Estimates for ideal, clean interfaces

Fm-3m ScB12(100) on P63/mmc Ti2AlC(0001)
functional: ML-estimated r2SCAN+rVV10
interfacial work of separation: 5.09 J m⁻²

TaN(10-10) [P-6m2] covered by SrHg(110) [Pm-3m]
functional: ML-estimated r2SCAN+rVV10
interfacial work of separation: 1.7 J m⁻²

Fm-3m YP(100) on P-3m1 La2O3(0001)
functional: ML-estimated r2SCAN+rVV10
remark: this method failed a lab check: work of separation
interfacial work of separation: 0.98 J m⁻²

TlBr(100) [Pm-3m] covered by YN(100) [Fm-3m]
functional: ML-estimated r2SCAN+rVV10
interfacial work of separation: 0.36 J m⁻²

P-3m1 PtSe2(0001) on I4/mcm TiSb2(101)
functional: ML-estimated r2SCAN+rVV10
interfacial work of separation: 0.72 J m⁻²

W(100) [Pm-3n] covered by WSi<sub>2</sub>(001) [I4/mmm]
functional: ML-estimated r2SCAN+rVV10
interfacial work of separation: 5.13 J m⁻²

KTbS<sub>2</sub>(10-14) [R-3m] covered by SnS(100) [Pnma]
functional: ML-estimated r2SCAN+rVV10
interfacial work of separation: 0.5 J m⁻²

Sc(0001) in contact with W5Si3-type Mo<sub>5</sub>Si<sub>3</sub>(101)
functional: ML-estimated r2SCAN+rVV10
remark: this method has passed no lab check, and failed one on pairs that react
interfacial work of separation: 3.99 J m⁻²

Tl(10-11) [P6<sub>3</sub>/mmc] covered by Co(0001) [P6<sub>3</sub>/mmc]
functional: ML-estimated r2SCAN+rVV10
interfacial work of separation: 1.97 J m⁻²

YPO<sub>4</sub>(110) [I4<sub>1</sub>/amd] covered by Sc<sub>2</sub>C(0001) [P-3m1]
functional: ML-estimated r2SCAN+rVV10
remark: this method failed a lab check: work of separation
interfacial work of separation: 1.62 J m⁻²

BiOCl(001) [P4/nmm] covered by TaNi<sub>2</sub>(001) [I4/mmm]
functional: ML-estimated r2SCAN+rVV10
remark: this method failed a lab check: work of separation
interfacial work of separation: 0.72 J m⁻²

P63/mcm Nb5N6(0001) on Pm-3m LaZn(100)
functional: ML-estimated r2SCAN+rVV10
interfacial work of separation: 2.13 J m⁻²